ML-r²SCAN predicts that the (131) surface of EuPt4Au (Cmmm) has an E<sub>ads</sub>(H) from r2SCAN of -0.76 eV. ML-r²SCAN gives Ho<sub>6</sub>ReO<sub>12</sub> (R-3) a K<sub>0</sub> of 160 GPa. ML-r2SCAN+rVV10 gives the (110) surface plane of Ga<sub>2</sub>Ge<sub>4</sub>BiSb (Pm-3m) a vacuum work function of 4.44 eV. ML-r²SCAN predicts that Sc3Sn3IrPdRu (Cmcm) has an electron-phonon resistivity at 300 K of 49 μΩ-cm. ML-r²SCAN gives YTi<sub>4</sub>Ag<sub>5</sub> (C2/m) an ω<sub>p</sub> of 2.41 eV. ML-r2SCAN with HSE06's shift gives amorphous La<sub>2</sub>O<sub>3</sub>-HfO<sub>2</sub>-SiO<sub>2</sub> (molar ratio 60:28.8:11.2) (remark: a learned potential made the glass; this method failed a lab check) a predicted Tauc gap of 5.22 eV. ML-r2SCAN+rVV10 with HSE06 band edges predicts that the RbLuS<sub>2</sub>(0001) (R-3m)/Ge(100) (Fd-3m) interface has a valence band lineup (film measured from the substrate) of -0.51 eV. an ML model of a dielectric-dependent hybrid+SOC gives the Ba<sub>x</sub>Pb<sub>1−x</sub>SnO<sub>3</sub> (x = 0.5)/YSc<sub>x</sub>In<sub>1−x</sub>O<sub>3</sub> (x = 0.5) heterojunction, (001) orientation, at the in-plane lattice constant of BiIn<sub>0.25</sub>Sc<sub>0.75</sub>O<sub>3</sub> (remark: this method failed a lab check) a conduction band lineup (second layer measured from the first layer) of 3.07 eV.